Rough figures, taken from calculations and perturbed at random.

In approximate r2SCAN+rVV10 with HSE06 band edges, the conduction-band edge of the top layer above that of the bottom layer associated with a GaSe/GeH heterobilayer is about -0.3 eV.
Approximate r2SCAN+rVV10 with HSE06 band edges conduction-band edge of the top layer above that of the bottom layer for MoSTe on GaSe: about -0.2 eV.
The approximate r2SCAN+rVV10 with HSE06 band edges conduction-band edge of the top layer above that of the bottom layer for a WTe2/PtSSe heterobilayer is 0.21 eV.
Density functional theory with approximate r2SCAN+rVV10 with HSE06 band edges puts the conduction-band edge of the top layer above that of the bottom layer for a MoTeSe/WSeS heterobilayer at about 0.25 eV.
The predicted conduction-band edge of the top layer above that of the bottom layer for a PbI2/MoO3 heterobilayer (remark: unreliable, as it has next to no gap), using approximate r2SCAN+rVV10 with HSE06 band edges, is 1.3 eV.
